Crystal	Space group	Theory	Remark	Result
B6O(0001) covered by Bi(01-12)	-	ML-r²SCAN+rVV10 with HSE06 band edges	this method failed a lab check	electron barrier 0.32 eV
CrTi2O5 (chromium titanium oxide)	Cmcm	ML-GW (G₀W₀@r²SCAN)	-	estimated band gap 0.82 eV
PtAl5	I4/mcm	ML-DFT-PBEsol	-	resistivity at 300 K 23.7 μΩ cm
LaNi2BP2O10	P2_1/m	ML-r²SCAN+U	without LO-TO splitting	highest zone-center phonon frequency 1209 cm⁻¹
Al10TeAu2S17	C2	ML-r²SCAN+rVV10	-	bulk modulus 38.4 GPa
MgTe(10-10) on top of WSe2(0001), lattice match 2	-	ML-r²SCAN+rVV10 with HSE06 band edges	-	valence offset (film less substrate) -0.72 eV
β-AlxIn1−xGaO3 (x = 0.5)/β-(AlxGa1−x)2O3 (x = 0.125) interface grown on β-In0.25Ga1.75O3(−201)	-	an ML model of a dielectric-dependent hybrid with spin–orbit coupling	this method failed a lab check	hole barrier from the first layer into the second 0.30 eV
Ca(111) coating on wurtzite-type BeO(10−10)	-	ML-r²SCAN+rVV10	this method failed a lab check	work of separation 0.68 J/m²